Machine-learning estimates, not calculations

With ML-DFT-HSE06, we obtain for a nearest-neighbor As(Al)–W(Al) pair in θ-Al2O3 [C2/m] a binding energy (positive if they attract) (between neutral defects) of 0.36 eV.
With estimated DFT-HSE06, we obtain for a nearest-neighbor In(Si)–Zn(Si) pair in diamond cubic Si a binding energy (positive if they attract) (In_Si(-1) + Zn_Si(0) → In_Si–Zn_Si(-1)) of 1.09 eV.
Calculations on a nearest-neighbor Fe(Si)–O(i) pair in 4H-CSi with estimated DFT-HSE06 yield a binding energy (positive if they attract) (Fe_Si(0) + O_i(0) → Fe_Si–O_i(0)) of 1.08 eV.
With estimated DFT-HSE06, we obtain for a nearest-neighbor Ag(Hf)–Sc(Hf) pair in polar orthorhombic HfO2 [Pca2_1] a binding energy (positive if they attract) (Ag_Hf(-1) + Sc_Hf(-1) → Ag_Hf–Sc_Hf(-2)) of 0.18 eV.
With estimated DFT-HSE06, we obtain for Be on In's site next to interstitial Li in bixbyite In2O3 [Ia-3] a binding energy (positive if they attract) (between neutral defects) of 2.44 eV.
Calculations on a nearest-neighbor Mg(Y)–Si(O) pair in C-type O3Y2 with ML-DFT-HSE06 yield a binding energy (positive if they attract) (Fermi level at mid-gap) of 2.42 eV.
With ML-predicted DFT-HSE06, we obtain for C on S's site next to C on S's site in 2H-WS2 [P63/mmc] a binding energy (positive if they attract) (C_S(-1) + C_S(0) → C_S–C_S(-1)) of 0.92 eV.
Calculations on a nearest-neighbor Fe(Al)–Cr(i) pair in B3 AlAs with ML-DFT-HSE06 yield a binding energy (positive if they attract) (Fe_Al(-1) + Cr_i(+1) → Fe_Al–Cr_i(0)) of 0.93 eV.
With estimated DFT-HSE06, we obtain for a nearest-neighbor La(Ga)–P(In) pair in GaInO4Zn [P2/m] (chemically ordered alloy) a binding energy (positive if they attract) (La_Ga(0) + P_In(0) → La_Ga–P_In(0)) of 0.52 eV.
Calculations on a nearest-neighbor In(Ga)–Sr(Ga) pair in beta-Ga2O3 [C2/m] with estimated DFT-HSE06 yield a binding energy (positive if they attract) (Fermi level at mid-gap) of -0.04 eV.
Calculations on a nearest-neighbor Cu(C)–V(C) pair in diamond (C) with ML-DFT-HSE06 yield a binding energy (positive if they attract) (Cu_C(0) + v_C(0) → Cu_C–v_C(0)) of 7.58 eV.
With ML-predicted DFT-HSE06, we obtain for a nearest-neighbor Ge(Zn)–Na(Zn) pair in zincite (OZn) a binding energy (positive if they attract) (Fermi level at the valence band's top) of 1.11 eV.
Calculations on Ge on In's site next to Hf on Ga's site in CuAu-I ordered InGaAs2 [P-4m2] (an ordered alloy) with surrogate DFT-HSE06 yield a binding energy (positive if they attract) (Fermi level at the conduction band's bottom) of -0.23 eV.
With ML-DFT-HSE06, we obtain for a nearest-neighbor B(Ga)–Co(i) pair in zinc-blende AsGa [F-43m] a binding energy (positive if they attract) (Fermi level at mid-gap) of 0.07 eV.
Calculations on a nearest-neighbor Pt(Si)–N(i) pair in zinc-blende Si0.5Ge0.5 (chemically ordered alloy) with estimated DFT-HSE06 yield a binding energy (positive if they attract) (Pt_Si(0) + N_i(+1) → Pt_Si–N_i(+1)) of 0.82 eV.
Calculations on a nearest-neighbor B(Si)–Cd(Hf) pair in HfO4Si [I4_1/amd] with surrogate DFT-HSE06 yield a binding energy (positive if they attract) (B_Si(0) + Cd_Hf(-1) → B_Si–Cd_Hf(-1)) of 1.05 eV.
Calculations on a nearest-neighbor As(P)–S(P) pair in zinc-blende InP [F-43m] with surrogate DFT-HSE06 yield a binding energy (positive if they attract) (As_P(0) + S_P(+1) → As_P–S_P(+1)) of -0.03 eV.
With ML-predicted DFT-HSE06, we obtain for Sc on Zr's site next to Sc on Zr's site in ZrSiO4 [I41/amd] a binding energy (positive if they attract) (Sc_Zr(-1) + Sc_Zr(0) → Sc_Zr–Sc_Zr(-1)) of 0.16 eV.
With ML-predicted DFT-HSE06, we obtain for a nearest-neighbor C(Si)–Cd(Si) pair in beta-N4Si3 a binding energy (positive if they attract) (C_Si(0) + Cd_Si(-1) → C_Si–Cd_Si(-1)) of 1.11 eV.
With estimated DFT-HSE06, we obtain for a nearest-neighbor Li(Ce)–Ni(i) pair in ceria (CeO2) a binding energy (positive if they attract) (Li_Ce(-3) + Ni_i(+2) → Li_Ce–Ni_i(-1)) of 2.33 eV.
Calculations on a nearest-neighbor Ca(Si)–Y(Si) pair in alpha-quartz O2Si [P3_221] with ML-DFT-HSE06 yield a binding energy (positive if they attract) (Fermi level at the valence band's top) of -0.09 eV.
Calculations on a nearest-neighbor Mg(Ge)–Mn(i) pair in quartz-type GeO2 with ML-DFT-HSE06 yield a binding energy (positive if they attract) (Mg_Ge(-1) + Mn_i(+2) → Mg_Ge–Mn_i(+1)) of 3.34 eV.
With ML-estimated DFT-HSE06, we obtain for a nearest-neighbor V(F)–Cr(i) pair in cubic CaF2 a binding energy (positive if they attract) (between neutral defects) of 1.13 eV.
With ML-predicted DFT-HSE06, we obtain for interstitial Cr next to interstitial F in wurtzite GaN [P63mc] a binding energy (positive if they attract) (Cr_i(+2) + F_i(-1) → Cr_i–F_i(+1)) of 1.49 eV.